Values estimated by a neural network for possibly hypothetical materials

formula & symmetry & system & functional & remark & result \\
\hline
tetragonal Cs2F2O11Sn4Sr3 (107) surface & I4/mmm & - & ML-r2SCAN+rVV10 & - & ionization energy 4.85 eV \\
tetragonal Be2CuInSb4 & I-4 & - & ML-HSE06 hybrid DFT & - & predicted band gap 0.22 eV \\
Mg2MoCo3 & C2/m & - & ML-r2SCAN meta-GGA & - & shear modulus 62 GPa \\
tetragonal Mg2Pt3Zn3 & P4mm & - & ML-DFT (PBEsol) & - & predicted band gap 0.00 eV \\
Pb(111) contact to 1L GeS & - & - & ML-r2SCAN+rVV10 & - & unrelaxed work of separation 0.45 J/m² \\
monoclinic AsCdPSi & Cc & point defect Hf_Si, optimal growth conditions for forming the defect & ML-r2SCAN with HSE06 band edges & further charges may be stable & formation energy with Fermi level in mid gap 1.92 eV \\
53.6HfO2–16.1Nb2O5–27.4MgO–3Al2O3 glass (mol%) & - & - & ML-r2SCAN+rVV10 & a learned potential made the glass & Young's modulus 123 GPa \\
monoclinic MoNdO6V & P21/c & - & ML-r2SCAN meta-GGA & - & hole mass 10.2 m_e \\
ScTaO4 & P2/c & V on Ta's site & ML-DD-RSH-CAM & further charges may be stable & transition level above valence band (+1/0) 1.28 eV \\
β-Al0.25In0.25Ga1.5O3/β-Ga0.75Al1.25O3 heterostructure grown on β-Al0.5In0.5GaO3(−201) & - & - & an ML model of a dielectric-dependent hybrid+SOC & this method failed a lab check & hole barrier from the first layer into the second 0.32 eV \\
Ta5Si3/N-terminated diamond(110) & - & - & ML-r2SCAN meta-GGA & - & interface energy 5.07 J/m² \\
triclinic Li2MoS3 & P-1 & - & ML-r2SCAN+rVV10 & - & electron effective mass 1.68 electron masses \\
cubic AlPdSc2 (110) surface & Fm-3m & - & an ML model of the study of adsorption in HSE06 (starting from r2SCAN's structures) & - & adsorption energy of O by HSE06 -2.83 eV \\
monoclinic ClErMoO4 & C2/m & point defect F_O & ML-r2SCAN+rVV10 with HSE06 band edges & further charges may be stable; 4f levels left out & transition level above valence band (0/-1) 3.76 eV \\
amorphous Al55Mg32C13 oxide & - & - & ML-r2SCAN meta-GGA & a learned potential made the glass & static dielectric constant 8.3 \\
RhO2 on Si(001), with segregated In & - & - & ML-r2SCAN with HSE06 band edges & this method failed a lab check & electron barrier 0.62 eV \\
orthorhombic As2GaLa & Cmc21 & point defect C_As, optimal growth conditions for forming the defect & ML-r2SCAN with HSE06 band edges & further charges may be stable & formation energy with Fermi level in mid gap 2.52 eV \\
monoclinic CoO7P2Zn & C2 & - & ML-r2SCAN+U and HSE06 & - & electronic permittivity 3.01 \\
amorphous Ge23Se44Si33 & - & - & an ML model of a learned potential & - & density 3.68 g/cm³ \\
orthorhombic Mg2O5Ta (100) surface & Pnma & from the bulk band edges & ML-HSE06 hybrid DFT & - & ionization energy 7.72 eV \\
Pt(111) on PtSi(210) (MnP structure) & - & - & ML-r2SCAN+rVV10 & this method failed a lab check & work of separation 3.52 J/m² \\
monoclinic AlSbSe6Sn2 & C2/c & - & ML-r2SCAN+rVV10 & - & electron effective mass 0.54 electron masses \\
bilayer VGeTe3 & - & - & ML-r2SCAN+rVV10 & this method failed a lab check & work of separation 0.299 J/m² \\
CuZn/AlN(0001) & - & - & ML-r2SCAN with HSE06 band edges & this method failed a lab check & electron barrier 2.40 eV \\